Machine-learning estimates, not calculations

* HfO2 [Pca21], Se on O's site next to interstitial H: ML-estimated HSE06 pair binding energy (positive = bound) for EF at the CBM 0.49 eV